- RuAl(110) on PbF2(111) (fluorite structure): ML-r²SCAN+rVV10 with HSE06 band edges electron barrier 2.31 eV
- CuPd(110) deposited on Li2SiO3(100): ML-r²SCAN+rVV10 with HSE06 band edges electron barrier 3.69 eV
- Ag(001) deposited on BaWO4(001): ML-r²SCAN+rVV10 with HSE06 band edges electron barrier 1.94 eV
- V(110) on ZnO(11−20) (wurtzite structure): ML-r²SCAN+rVV10 with HSE06 band edges electron barrier -0.31 eV
- Cu3Au(111) deposited on YF3(111): ML-r²SCAN+rVV10 with HSE06 band edges electron barrier 4.40 eV
- Re(0001) deposited on TiO2-ended SrTiO3(001): ML-r²SCAN+rVV10 with HSE06 band edges electron barrier 0.29 eV
- Co(0001) on ZrSiO4(101) (zircon structure): ML-r²SCAN+rVV10 with HSE06 band edges electron barrier 2.98 eV
- TiN(001) on KBr(001) (rock salt structure): ML-r²SCAN+rVV10 with HSE06 band edges electron barrier 1.36 eV
- CuZn(110) on GeO2(100) (rutile structure): ML-r²SCAN+rVV10 with HSE06 band edges electron barrier -0.16 eV
- Bi(0001) on Si3N4(0001) (β-silicon nitride structure): ML-r²SCAN+rVV10 with HSE06 band edges electron barrier 3.78 eV
- Cu(111) deposited on Li2O(111): ML-r²SCAN+rVV10 with HSE06 band edges electron barrier 5.14 eV
- Ag(001) deposited on Li-ended LiAlO2(101): ML-r²SCAN+rVV10 with HSE06 band edges electron barrier 2.90 eV